Approximate values from a learned model for real and hypothetical materials (not simulated directly).

Compound	Functional	Schottky barrier Φn [eV]
Sb(0001)/SrSnO3(001)	ML-r2SCAN+rVV10 with HSE06 band edges	0.26
Pd(111) on Li3PO4(110) (lithiophosphate structure)	ML-r2SCAN+rVV10 with HSE06 band edges	5.18
Zn(0001) on PbWO4(001) (scheelite structure)	ML-r2SCAN+rVV10 with HSE06 band edges	1.03
Re(0001)/La2O3(0001)	ML-r2SCAN+rVV10 with HSE06 band edges	1.87
Rh(001)/CeO2(111)	ML-r2SCAN+rVV10 with HSE06 band edges	0.91
Nb(110)/LaInO3(010)	ML-r2SCAN+rVV10 with HSE06 band edges	0.99
Sn(100)/LiCl(001)	ML-r2SCAN+rVV10 with HSE06 band edges	4.02
Sn(100)/quartz-structured GeO2(0001)	ML-r2SCAN+rVV10 with HSE06 band edges	0.28
Au(001)/MgF2(101)	ML-r2SCAN+rVV10 with HSE06 band edges	3.82
Ga(010)/LiCl(110)	ML-r2SCAN+rVV10 with HSE06 band edges	4.01
Al(111)/PbF2(111)	ML-r2SCAN+rVV10 with HSE06 band edges	1.66
Li(110)/tetragonal zirconia-structured ZrO2(101)	ML-r2SCAN+rVV10 with HSE06 band edges	0.73
CuZn(110)/bixbyite-structured In2O3(110)	ML-r2SCAN+rVV10 with HSE06 band edges	-0.07
Nb(110)/Y2Si2O7(111)	ML-r2SCAN+rVV10 with HSE06 band edges	1.86
Re(0001)/LiAlO2(100)	ML-r2SCAN+rVV10 with HSE06 band edges	2.42
Zn(0001)/KTaO3(110)	ML-r2SCAN+rVV10 with HSE06 band edges	-0.46